Estimates for ideal, clean interfaces

estimated r2SCAN+rVV10 gives Cu3Al(100) grown on Ni3Ge(110) an ideal work of separation of 3.84 J m-2.
estimated r2SCAN+rVV10 predicts that Pm-3m LiTl(110) on Fm-3m NiSi2(110) has an ideal work of separation of 1.32 J m-2.
estimated r2SCAN+rVV10 gives P63/mmc Cd(10-10) on Fm-3m CoSi2(110) an ideal work of separation of 1.79 J m-2.
estimated r2SCAN+rVV10 gives Pm-3m VRh3(100) on Pm-3m TiRu(111) an ideal work of separation of 5.04 J m-2.